Estimates for ideal, clean interfaces

compound  method  work of separation [J/m²]
trigonal SiTe₂(101̄0)/hexagonal Co(0001) junction  ML-r2SCAN+rVV10  2.08
P4/nmm BiOF(001) on P-3m1 MgI2(0001)  ML-r2SCAN+rVV10  0.25